Machine-learning estimates, not calculations

ML-predicted r2SCAN meta-GGA gives Ru$_\text{i}$ diffusion in polar orthorhombic hafnium oxide (Pca2$_{1}$, #29) (net charge 0) a migration barrier of 1.81 eV.
ML-estimated r2SCAN meta-GGA gives diffusion of the Ag$_\text{C}$-v$_\text{C}$ complex in rock-salt titanium carbide (Fm-3m, #225) a migration barrier of 4.69 eV.
surrogate r2SCAN meta-GGA gives Br$_\text{i}$ diffusion in diamond-cubic silicon (Fd-3m, #227) (singly negative) a migration barrier of 1.14 eV.
surrogate r2SCAN meta-GGA predicts that Cr$_\text{i}$ diffusion in zinc-blende ZnTe (F-43m, #216) (triply positive) has a migration barrier of 0.93 eV.
ML-estimated r2SCAN meta-GGA gives O$_\text{i}$ diffusion in fcc aluminum (Fm-3m, #225) a migration barrier of 0.85 eV.
surrogate r2SCAN meta-GGA predicts that Pt$_\text{i}$ diffusion in wurtzite beryllium oxide (P6$_{3}$mc, #186) (net charge 0) has a migration barrier of 1.07 eV.
estimated r2SCAN meta-GGA predicts that diffusion of the H$_\text{Ge}$-v$_\text{Ge}$ complex in diamond-cubic germanium (Fd-3m, #227) (doubly negative) has a migration barrier of 1.54 eV.
ML-estimated HSE06 hybrid DFT predicts that Mo migration by the interstitial mechanism in InGaAs2 (P-4m2) (ordered zinc-blende, charge +1) has a migration barrier of 0.74 eV.
ML-predicted r2SCAN meta-GGA predicts that interstitial vanadium diffusion in 4H-silicon carbide (P6$_{3}$mc, #186) (net charge 0) has a migration barrier of 2.68 eV.
estimated r2SCAN meta-GGA gives diffusion of the Sb$_\text{Ag}$-v$_\text{Ag}$ complex in fcc silver (Fm-3m, #225) a migration barrier of 0.56 eV.
ML-predicted HSE06 hybrid DFT predicts that Fe$_\text{i}$ diffusion in rock-salt magnesium oxide (Fm-3m, #225) (triply positive) has a migration barrier of 0.76 eV.
ML-r2SCAN meta-GGA gives diffusion of the Li$_\text{Ga}$-v$_\text{Ga}$ complex in zinc-blende gallium phosphide (F-43m, #216) (net charge -5) a migration barrier of 1.82 eV.
surrogate HSE06 hybrid DFT predicts that Al$_\text{i}$ diffusion in ordered zinc-blende GeSi (F-43m, #216) (triply positive) has a migration barrier of 0.97 eV.
surrogate r2SCAN meta-GGA gives Ru$_\text{i}$ diffusion in zinc-blende boron arsenide (F-43m, #216) (doubly positive) a migration barrier of 2.47 eV.
ML-estimated r2SCAN meta-GGA predicts that Re$_\text{i}$ diffusion in corundum alumina (R-3c, #167) (singly positive) has a migration barrier of 3.32 eV.
ML-HSE06 hybrid DFT gives interstitial vanadium diffusion in wurtzite zinc oxide (P6$_{3}$mc, #186) (net charge 0) a migration barrier of 1.05 eV.